Estimates for ideal, clean interfaces

P63/mmc V2GaC(10-10) on Fm-3m LaSe(100) by ML-estimated r²SCAN+rVV10 → work of separation 1.31 J/m²
barium zirconate (100) (Pm-3m) on germanium telluride (111) (Fm-3m) by ML-estimated r²SCAN+rVV10 → work of separation 0.76 J/m²